Learned estimates of DFT results for real and hypothetical materials (not calculations)

Calculations on Sc7Al14O6F51 (Immm) with ML-DFT-r2SCAN yield a static relative permittivity of 6.7. Calculations on CaO$_3$Pt (R3c, No. 161) with ML-DFT-r2SCAN yield an incompressibility of 176 GPa. Calculations on Rb2CuVO4 (Pnma) with ML-DFT-r2SCAN yield an incompressibility of 32.8 GPa. With ML-DFT-r2SCAN, we obtain for Dy$_2$O$_7$Pd$_2$ (P2$_1$/c, No. 14) an electron band mass of 1.78 m_0.